Task: estimate the ML-r2SCAN result for crystalline Zn on amorphous HfO2 (remark: a learned potential made the glass; this method failed a lab check).
Answer: effective work function 3.96 eV

Q: What does ML-r2SCAN give for crystalline Ti3HfN4 on amorphous HfO2 with 2 O/nm² between them (remark: a learned potential made the glass; this method failed a lab check)?
A: The effective work function is 4.15 eV.

Task: estimate the ML-r2SCAN result for a crystalline Mo3ZrN4/Al2O3 gate stack (remark: a learned potential made the glass; this method failed a lab check).
Answer: effective work function 3.43 eV

Task: estimate the ML-r2SCAN result for MgW on amorphous ZrO2 (remark: a learned potential made the glass; this method failed a lab check).
Answer: effective work function 3.54 eV

Q: What does ML-r2SCAN give for Al3Ga on amorphous HfO2 (remark: a learned potential made the glass; this method failed a lab check)?
A: The effective work function is 3.51 eV.

Q: What does ML-r2SCAN give for Be3Nb on amorphous ZrO2 with 4.5 O/nm² between them (remark: a learned potential made the glass; this method failed a lab check)?
A: The effective work function is 3.78 eV.

Task: estimate the ML-r2SCAN result for a W3In/Al2O3 gate stack (remark: a learned potential made the glass; this method failed a lab check).
Answer: effective work function 4.17 eV

Q: What does ML-r2SCAN give for crystalline Pd3ZrC4 on amorphous Al2O3 (remark: a learned potential made the glass; this method failed a lab check)?
A: The effective work function is 4.23 eV.